At the ML-r²SCAN level, trigonal YSc2Co4Ge4 (#164) shows a single-crystal elastic constant C44 of 72.4 GPa.